Estimates from a network trained on simulations for known or invented materials (not first-principles results).

Q: What does ML-HSE06 + spin-orbit coupling give for the junction between Zn0.4375Cd0.5625Se and InAs0.25P0.75 grown on GaAs(001) (remark: this method failed a lab check)?
A: The valence band offset (Zn0.4375Cd0.5625Se relative to InAs0.25P0.75) is -0.57 eV.